1. Sc9Al9Ga2Co12 (space group #9): ML-DFT-r2SCAN energetic preference for ferromagnetism over the lowest-lying alternative ordering -6 meV per magnetic atom
2. YSc2Cu3Ni3Se4S8 (space group #6): ML-r2SCAN+rVV10 energetic preference for ferromagnetism over the lowest-lying alternative ordering -17 meV per magnetic atom
3. LuCo2Tl (space group #51): ML-DFT-PBEsol energetic preference for ferromagnetism over the lowest-lying alternative ordering 2 meV per magnetic atom
4. K2Cu4Co2Se5 (space group #82): ML-DFT-PBEsol energetic preference for ferromagnetism over the lowest-lying alternative ordering -24 meV per magnetic atom
5. La3ThMo6O24 (space group #2): ML-DFT-HSE06 energetic preference for ferromagnetism over the lowest-lying alternative ordering 0 meV per magnetic atom
6. La2Mn2CrGe3 (space group #1): ML-DFT-r2SCAN energetic preference for ferromagnetism over the lowest-lying alternative ordering -148 meV per magnetic atom
7. CaOs2O6 (space group #162): ML-DFT-r2SCAN energetic preference for ferromagnetism over the lowest-lying alternative ordering -192 meV per magnetic atom
8. BaLi6Mn2Mo3O16 (space group P-4): ML-r2SCAN+U+rVV10 energetic preference for ferromagnetism over the lowest-lying alternative ordering -5 meV per magnetic atom
9. Ba2CrFe2MoS5O3 (space group #189): ML-r2SCAN+U energetic preference for ferromagnetism over the lowest-lying alternative ordering -178 meV per magnetic atom
10. MnSe2Ga3 (space group C2/m): ML-DFT-r2SCAN energetic preference for ferromagnetism over the lowest-lying alternative ordering -41 meV per magnetic atom
11. Cu3Mn2O5 (space group #84): ML-r2SCAN+U energetic preference for ferromagnetism over the lowest-lying alternative ordering -53 meV per magnetic atom
12. Y8Fe4CuSn3O20 (space group #164): ML-DFT-HSE06 energetic preference for ferromagnetism over the lowest-lying alternative ordering -117 meV per magnetic atom
13. Mn3WO6 (space group #148): ML-r2SCAN+U energetic preference for ferromagnetism over the lowest-lying alternative ordering -18 meV per magnetic atom
14. Zn3RuS5 (space group #51): ML-DFT-r2SCAN energetic preference for ferromagnetism over the lowest-lying alternative ordering -14 meV per magnetic atom
15. IrPa2O7 (space group Pnma): ML-r2SCAN+rVV10 energetic preference for ferromagnetism over the lowest-lying alternative ordering -2 meV per magnetic atom
16. Cu16GeO11 (space group #174): ML-r2SCAN+U+rVV10 energetic preference for ferromagnetism over the lowest-lying alternative ordering -19 meV per magnetic atom